Properties predicted by machine learning for known or invented materials:

1. monolayer SnS on NiTe2: ML-r2SCAN+rVV10 with HSE06 band edges (remark: this method failed a lab check) n-type SBH 1.24 eV
2. 1L gallium telluride on a thallium(0001) electrode: ML-r2SCAN+rVV10 with HSE06 band edges (remark: this method failed a lab check) n-type SBH 0.34 eV
3. 1L tungsten disulfide on a PdBi2 electrode: ML-r2SCAN+rVV10 with HSE06 band edges (remark: this method failed a lab check) n-type SBH 0.34 eV
4. monolayer SnSe on Sb(0001): ML-r2SCAN+rVV10 with HSE06 band edges (remark: this method failed a lab check) n-type SBH 0.89 eV
5. 1L antimonene on a palladium(111) electrode: ML-r2SCAN+rVV10 with HSE06 band edges (remark: this method failed a lab check) n-type SBH 1.01 eV
6. monolayer PtSe2 on VN(100): ML-r2SCAN+rVV10 with HSE06 band edges (remark: this method failed a lab check) n-type SBH 0.52 eV
7. 1L molybdenum diselenide on a Nb2CS2 electrode: ML-r2SCAN+rVV10 with HSE06 band edges (remark: this method failed a lab check) n-type SBH 1.64 eV
8. 1L tin monosulfide on a ruthenium dioxide (110) electrode: ML-r2SCAN+rVV10 with HSE06 band edges (remark: this method failed a lab check) n-type SBH 1.25 eV
9. 1L germanium monosulfide on a 1T-TaSe2 electrode: ML-r2SCAN+rVV10 with HSE06 band edges (remark: this method failed a lab check) n-type SBH 1.81 eV
10. monolayer WSSe (S side down) on Ru(10-11): ML-r2SCAN+rVV10 with HSE06 band edges (remark: this method failed a lab check) n-type SBH 0.74 eV
11. 1L indium monoselenide on a palladium(111) electrode: ML-r2SCAN+rVV10 with HSE06 band edges (remark: this method failed a lab check) n-type SBH 0.65 eV
12. 1L WSi2N4 on a Cu3Au(111) electrode: ML-r2SCAN+rVV10 with HSE06 band edges (remark: this method failed a lab check) n-type SBH 1.38 eV
13. monolayer GaTe on Ni(111): ML-r2SCAN+rVV10 with HSE06 band edges (remark: this method failed a lab check) n-type SBH 0.70 eV
14. monolayer WSe2 on Zr(10-10): ML-r2SCAN+rVV10 with HSE06 band edges (remark: this method failed a lab check) n-type SBH 0.75 eV
15. monolayer BiOBr on IrTe2: ML-r2SCAN+rVV10 with HSE06 band edges (remark: this method failed a lab check) n-type SBH 0.17 eV
16. 1L hafnium diselenide on a nickel(111) electrode: ML-r2SCAN+rVV10 with HSE06 band edges (remark: this method failed a lab check) n-type SBH 0.23 eV
17. 1L palladium diselenide on a titanium carbide (100) electrode: ML-r2SCAN+rVV10 with HSE06 band edges (remark: this method failed a lab check) n-type SBH 0.93 eV
18. monolayer WSSe (S side down) on Ag(111): ML-r2SCAN+rVV10 with HSE06 band edges (remark: this method failed a lab check) n-type SBH 0.33 eV
19. monolayer PbI2 on NiAl(110): ML-r2SCAN+rVV10 with HSE06 band edges (remark: this method failed a lab check) n-type SBH 0.47 eV
20. monolayer PdSe2 on Rh(111): ML-r2SCAN+rVV10 with HSE06 band edges (remark: this method failed a lab check) n-type SBH 1.02 eV
21. 1L lead iodide on a zirconium silicon telluride electrode: ML-r2SCAN+rVV10 with HSE06 band edges (remark: this method failed a lab check) n-type SBH 0.71 eV
22. 1L palladium disulfide on a titanium carbide (100) electrode: ML-r2SCAN+rVV10 with HSE06 band edges (remark: this method failed a lab check) n-type SBH 0.59 eV
23. 1L MoSSe (S side down) on a hafnium ditelluride electrode: ML-r2SCAN+rVV10 with HSE06 band edges (remark: this method failed a lab check) n-type SBH 0.50 eV
24. 1L palladium diselenide on a vanadium disulfide electrode: ML-r2SCAN+rVV10 with HSE06 band edges (remark: this method failed a lab check) n-type SBH 1.64 eV